Machine-learning estimates, not calculations

compound & symmetry & system & method & remark & result \\
\hline
monoclinic ZrO2 & P21/c & Cl on O's site next to P on O's site & surrogate HSE06 & shallow levels aren't counted & transition level above valence band (+2/0) 2.5 eV \\
α-aluminium oxide & - & defect pair of Al-site Ca and a Na interstitial ($\mathrm{Ca_{Al}}$–$\mathrm{Na_{i}}$) & ML-predicted HSE06 & shallow levels aren't counted & transition level above valence band (+2/+1) 0.37 eV \\